Estimated by a model fitted to DFT

Q: What does ML-estimated r2SCAN+rVV10 give for HfRu(111) [Pm-3m] on a NbRu(110) [P4/mmm] substrate?
A: The work of separation is 4.66 J/m².

Q: What does ML-estimated r2SCAN+rVV10 give for ScPt₃(110) [Pm-3m] on a Bi₂MgO₆(110) [P4₂/mnm] substrate (remark: this method failed a lab check: work of separation)?
A: The work of separation is 4.03 J/m².

Task: estimate the ML-estimated r2SCAN+rVV10 result for Dy₂O₃(110) [Ia-3] on a LiI(110) [Fm-3m] substrate.
Answer: work of separation 0.69 J/m²

Q: What does ML-estimated r2SCAN+rVV10 give for VB(001) [Cmcm] on a Zr₃Te(101) [I-4] substrate?
A: The work of separation is 3.76 J/m².